La<sub>2</sub>PtAu<sub>3</sub>Ga<sub>4</sub> [P-4m2, #115] / ML-r2SCAN / optical dielectric constant (real part, 633 nm): -5.9
NbNi<sub>2</sub>B<sub>2</sub> [Cmc2<sub>1</sub>, #36] / ML-r2SCAN / optical dielectric constant (real part, 633 nm): -0.1
LiAsSe [P-3m1, #164] / ML-r2SCAN / optical dielectric constant (real part, 633 nm): 5.3
Sc<sub>2</sub>Sn<sub>3</sub>GaSi<sub>4</sub> [P-4m2, #115] / ML-r2SCAN / optical dielectric constant (real part, 633 nm): -8.9
Ga16Cu4Ru6Au [Fmmm] / ML-r2SCAN / optical dielectric constant (real part, 633 nm): 4.7
Sc<sub>2</sub>Th<sub>3</sub>C<sub>4</sub> [C2/m, #12] / ML-r2SCAN / optical dielectric constant (real part, 633 nm): 6.2
BaNd<sub>5</sub>Tl<sub>3</sub>ZnRh [I-4m2, #119] / ML-r2SCAN / optical dielectric constant (real part, 633 nm): -0.5
Ag5Au2Ga5 [C2/m] / ML-r2SCAN / optical dielectric constant (real part, 633 nm): -22.3
SrCaZn<sub>14</sub>Ni<sub>10</sub> [P4<sub>2</sub>/mnm, #136] / ML-r2SCAN / optical dielectric constant (real part, 633 nm): -6.8
Mg2Ga7GePd13 [P-4m2] / ML-r2SCAN / optical dielectric constant (real part, 633 nm): -7.8
Fe<sub>2</sub>CoAs<sub>3</sub> [Cmmm, #65] / ML-r2SCAN / optical dielectric constant (real part, 633 nm): 2.2
YSc<sub>3</sub>Cd<sub>4</sub> [P4/mmm, #123] / ML-r2SCAN / optical dielectric constant (real part, 633 nm): -0.5
SrYRh [C2/m, #12] / ML-r2SCAN+rVV10 / optical dielectric constant (real part, 633 nm): -0.6
Sc<sub>6</sub>TiTe<sub>5</sub> [C2/m, #12] / ML-r2SCAN+rVV10 / optical dielectric constant (real part, 633 nm): 2.8
Ca<sub>2</sub>YbAl<sub>3</sub>Ge<sub>2</sub>Ir [Pmmn, #59] / ML-r2SCAN / optical dielectric constant (real part, 633 nm): 9.7
BaTi<sub>2</sub>Ga [Pnma, #62] / ML-r2SCAN / optical dielectric constant (real part, 633 nm): 1.3